A fitted model's guesses for real and hypothetical materials.

formula; symmetry; system; theory; electron affinity χ [eV]
GaF3; Pm-3m; (210) surface, from the bulk band edges; ML-HSE06; 5.49
Ra7PdB6O18; No. 148; (11-20) slab, from the bulk band edges; ML-HSE06; 1.61
In4Sn3Ge3Te18; C2; (22-1) surface, from the bulk band edges; ML-HSE06; 4.32
Ti4La4CaO15; No. 165; (10-10) slab, from the bulk band edges; ML-HSE06; 2.15
Fe2Cr3ZnO12; No. 4; (111) slab, from the bulk band edges; ML-HSE06; 5.85
CaSnP2O8; No. 61; (001) slab, from the bulk band edges; ML-HSE06; 3.00
Li2TlAgI2Br2; Cmcm; (001) surface, from the bulk band edges; ML-r²SCAN+rVV10; 2.95
CsGdS2; R-3m; (0001) surface, from the bulk band edges; ML-HSE06; -0.68
Al4SnO7; No. 31; (110) slab, from the bulk band edges; ML-HSE06; 2.65
BaHg4Te5; I-4m2; (001) surface, from the bulk band edges; ML-r²SCAN+rVV10; 4.66
Sn3In5Li7Ba3S20; No. 12; (31-1) slab, from the bulk band edges; ML-r²SCAN+rVV10; 3.86
Ti4CuCaO10; No. 2; (101) slab, from the bulk band edges; ML-HSE06; 4.12